compound & space group & case & method & result \\
\hline
Ca$_{2}$BaO$_{3}$ & P2$_{1}$/m, No. 11 & - & ML-r²SCAN+rVV10 & mean lattice thermal conductivity with one isotope of each element at 300 K by the Boltzmann equation in r2SCAN 4 W/(m K) \\
InLiNa$_{2}$P$_{2}$ & Ibam, No. 72 & - & ML-DFT (r2SCAN) & mean lattice thermal conductivity with one isotope of each element at 300 K by the Boltzmann equation in r2SCAN 1.8 W/(m K) \\
LuGdRb$_{2}$O$_{4}$ & P2/m, No. 10 & temp. 300 K & ML-DFT (r2SCAN) & isotopically pure lattice thermal conductivity 6 W/(m K) \\
Mg$_{3}$Tl$_{2}$Te$_{4}$ & Pnma, No. 62 & temp. 300 K & ML-DFT (r2SCAN) & isotopically pure lattice thermal conductivity 0.3 W/(m K) \\
GaInSe$_{3}$ & Cc, No. 9 & - & ML-DFT (r2SCAN) & mean lattice thermal conductivity with one isotope of each element at 300 K by the Boltzmann equation in r2SCAN 2.9 W/(m K) \\
Cs4Li2InPo2Bi3 & P-1 & at 300 K & ML-r²SCAN+rVV10 & isotopically pure lattice thermal conductivity 0.4 W/(m K) \\
Cs$_{6}$BSb$_{3}$ & P2$_{1}$/m, No. 11 & - & ML-r²SCAN+rVV10 & mean lattice thermal conductivity with one isotope of each element at 300 K by the Boltzmann equation in r2SCAN 0.4 W/(m K) \\
PtSrTeO$_{6}$ & P312, No. 149 & - & ML-DFT (r2SCAN) & mean lattice thermal conductivity with one isotope of each element at 300 K by the Boltzmann equation in r2SCAN 11 W/(m K) \\